Rough figures, taken from calculations and perturbed at random

monoclinic ZrO2 (P21/c), Ge on Zr's site next to Hf on Zr's site by approximate HSE06 => binding energy (positive if they attract) (Ge_Zr(+1) + Hf_Zr(0) → Ge_Zr–Hf_Zr(+1)) -0.55 eV
wurtzite GaN (P63mc), In–In defect pair (In_Ga–In_Ga) by approximate HSE06 => binding energy (positive if they attract) (between neutral defects) -0.3 eV